Surrogate-model predictions

diamond, one F atom in an interstitial position directly beside As on the C sublattice by estimated HSE06 -> equilibrium binding energy at mid-gap 0.89 eV